However they are worded, all statements below give machine-learned estimates of the named method's results, not calculations or measurements. Some random noise has been added.

ML-estimated DFT-r2SCAN puts the best-site segregation energy (interface minus semiconductor interior) for an extra Zr atom between lattice sites at the Ge (110) face beneath a layer of NbN (rock salt) (remark: an idealized interface) at -3.9 eV.
Estimated E_bind (neutral defects, energy released on pairing) for the complex formed by a Zn vacancy and P substituting for O (V_Zn–P_O) in B4 zinc oxide (ML-estimated DFT-HSE06): 3.16 eV.
Entry for F on the O site complexed with Pd on the Ce site in fluorite ceria: ML-estimated DFT-HSE06 E_b for neutral defects (positive = bound) = 1.30 eV.
The short answer is that the ML-estimated DFT-r2SCAN work of separation (relaxed, with the impurity staying on whichever surface gives the lower energy) for the Pt (111)/La2O3 (0001) (A-type sesquioxide structure) boundary decorated with 5.3 atoms/nm² of S (remark: not checked against measurements) is 0.31 J/m².
